# Properties predicted by machine learning (not simulated directly)

- ZrP₁₂Ge₃ in P4/mmm: ML-DFT-r2SCAN mass per unit volume 3.51 g/cm3
- MgWN2 in R-3m: ML-DFT-r2SCAN Ranganathan–Ostoja-Starzewski anisotropy index 0.37